* β-ScGaO3/β-(Al0.625Ga0.375)2O3 interface on a (−201) β-Al1.25In0.5Ga0.25O3 substrate: an ML model of a dielectric-dependent hybrid + SOC (remark: this method failed a lab check) ΔEv (β-ScGaO3 relative to β-Al1.25Ga0.75O3) 0.25 eV
* Ba0.5Pb0.5Hf0.5Sn0.5O3/SrSnO3 interface on a (001) KTaO3 substrate: an ML model of a dielectric-dependent hybrid + SOC (remark: this method failed a lab check) ΔEv (Ba0.5Pb0.5Hf0.5Sn0.5O3 relative to SrSnO3) 1.00 eV
* β-Al0.75In0.25GaO3/β-Al1.5In0.5O3 on β-Ga2O3(010): an ML model of a dielectric-dependent hybrid + SOC (remark: this method failed a lab check) ΔEv (β-Al0.75In0.25GaO3 relative to β-Al1.5In0.5O3) 0.25 eV
* β-AlScO3/β-Al0.25Ga1.75O3 on β-Al0.25Ga1.75O3(001): an ML model of a dielectric-dependent hybrid + SOC (remark: this method failed a lab check) ΔEv (β-AlScO3 relative to β-Al0.25Ga1.75O3) -0.09 eV
* BaZrO3/KNbO3 interface on a (001) CaZrO3 substrate: an ML model of a dielectric-dependent hybrid + SOC (remark: this method failed a lab check) ΔEv (BaZrO3 relative to KNbO3) -0.38 eV
* CaSnO3/Ba0.5Pb0.5Zr0.5Sn0.5O3 interface on a (001) AgNbO3 substrate: an ML model of a dielectric-dependent hybrid + SOC (remark: this method failed a lab check) ΔEv (CaSnO3 relative to Ba0.5Pb0.5Zr0.5Sn0.5O3) -1.12 eV
* KNbO3/YIn0.75Lu0.25O3 interface on a (001) SrHfO3 substrate: an ML model of a dielectric-dependent hybrid + SOC (remark: this method failed a lab check) ΔEv (KNbO3 relative to YIn0.75Lu0.25O3) 0.19 eV
* K0.5Na0.5NbO3/KTa0.5Sb0.5O3 interface on a (001) Ba0.5Pb0.5Zr0.5Ge0.5O3 substrate: an ML model of a dielectric-dependent hybrid + SOC (remark: this method failed a lab check) ΔEv (K0.5Na0.5NbO3 relative to KTa0.5Sb0.5O3) 0.59 eV
* LaAl0.5Y0.5O3/SrSnO3 interface on a (001) BiIn0.75Lu0.25O3 substrate: an ML model of a dielectric-dependent hybrid + SOC (remark: this method failed a lab check) ΔEv (LaAl0.5Y0.5O3 relative to SrSnO3) 0.61 eV
* Y0.5Bi0.5ScO3/K0.5Na0.5NbO3 on NdGaO3(001): an ML model of a dielectric-dependent hybrid + SOC (remark: this method failed a lab check) ΔEv (Y0.5Bi0.5ScO3 relative to K0.5Na0.5NbO3) 1.10 eV
* SrSnO3/Ba0.5Sr0.5HfO3 interface on a (001) La0.5Y0.5ScO3 substrate: an ML model of a dielectric-dependent hybrid + SOC (remark: this method failed a lab check) ΔEv (SrSnO3 relative to Ba0.5Sr0.5HfO3) -0.22 eV
* SrZrO3/KNbO3 interface on a (001) NaSbO3 substrate: an ML model of a dielectric-dependent hybrid + SOC (remark: this method failed a lab check) ΔEv (SrZrO3 relative to KNbO3) -0.20 eV